compound & method & remark & ΔE_form [eV per atom] \\
\hline
glassy Ta0.47Si0.45La0.08O1.972N0.148 & ML-r²SCAN & a learned potential made the glass & -2.85 \\